Task: estimate the ML-r2SCAN meta-GGA result for a (01-15)-oriented LiAu<sub>3</sub>Mg<sub>3</sub> surface in R3m, No. 160.
Answer: surface energy γ 0.88 J m⁻²